A machine-learned model estimated all of the following values to approximate the stated functional; they are not calculations or measurements. Some random noise has been added.

As for Ni at an interstitial site complexed with vanadium at an interstitial site in molybdenite (MoS2) (P63/mmc), the binding energy of the complex for neutral defects (positive means attraction) with estimated hybrid DFT (HSE06) comes out at 0.8 eV.
For an O–Zr defect pair (O_Se–Zr_i) in zinc-blende ZnSe, the Eb (neutral defects, energy cost of separating the pair) expected from estimated hybrid DFT (HSE06) is 1.8 eV.
Question: For a complex of an Y atom occupying a Hf lattice site and Pd in an interstitial position in ferroelectric orthorhombic HfO<sub>2</sub>, what is the association energy (positive = bound) for neutral pair from neutral constituents in estimated hybrid DFT (HSE06)? Answer: 4.94 eV.
Entry for the C_i-W_Al complex in rhombohedral LAO: estimated hybrid DFT (HSE06) binding energy Eb (neutral pair from neutral constituents, positive if bound) = 3.2 eV.
Result for the Liᵢ–Taᵢ center in 2H-tungsten disulfide (P6₃/mmc), estimated hybrid DFT (HSE06) level, E_bind for neutral defects (energy cost of separating the pair): 0.5 eV.
Result for a complex of a P substitutional on Si and a Mn substitutional on Si (P$_{Si}$–Mn$_{Si}$) in 4H-SiC, estimated hybrid DFT (HSE06) level, binding energy (positive if they attract) (between neutral defects): 3.1 eV.
Question: For the Mn_i–Mn_i center in hafnium zirconate (HfZrO4) (Pc, alloy with ordered site occupancy), what is the binding energy (positive if they attract) (between neutral defects) in estimated hybrid DFT (HSE06)? Answer: 0.6 eV.
With estimated hybrid DFT (HSE06), the binding energy (neutral defects, energy cost of separating the pair) for the V(Ga)–Ge(Ga) complex in GaAs (gallium(III) arsenide) is about 1.7 eV.
The estimated hybrid DFT (HSE06) functional places the E_bind (isolated defects minus complex) for neutral pair from neutral constituents for Sb on N's site next to interstitial Au in h-BN (P63/mmc) at 1.2 eV.
For reference, the estimated hybrid DFT (HSE06) binding energy (positive if they attract) (between neutral defects) for a chromium-on-boron substitution adjacent to a vanadium-on-boron substitution in BN (F-43m, #216) is 0.7 eV.
System: a carbon-on-oxygen substitution paired with a magnesium-on-aluminum substitution (C_O–Mg_Al) in θ-Al2O3 (C2/m); functional: estimated hybrid DFT (HSE06); binding energy (positive if they attract) (between neutral defects): about 0.64 eV.
Estimated hybrid DFT (HSE06) puts the association energy for neutral defects (positive means attraction) for a nearest-neighbor Taᵢ–Si_As pair in zinc blende BAs at 1.8 eV.
